compound	symmetry	method	electronic permittivity
orthorhombic Pb2NpO5	Immm	ML-DFT-r2SCAN	5.7